The ML-estimated volume per atom of Si2H10C6O7 [C2/c], for what it's worth, is 11.24 Å³.
Regarding Pr₃Co₂Ge₄, its ML-estimated transverse speed of sound is 2.8 km/s.
Take the ML-estimated bulk modulus of CaAsH₃O₄ (Pca2₁, orthorhombic) to be 42.1 gigapascals.
A: TbV₂YbO₈ has an ML-estimated forbidden gap of 3.5 eV.
GaSi₃ is characterized by an ML-estimated thermal conductivity of 23.9 W m⁻¹ K⁻¹.
The room-temperature ML-estimated forbidden gap in La₂VO₄(AsO₄) (I4̄m2, tetragonal) is 3.59 electron-volts.
K₆FeTe₄ — ML-estimated volume per atom: 42.9 Å³
Figure 3. Structure of PrAl₂Rh, whose ML-estimated Debye temperature is 305 kelvins.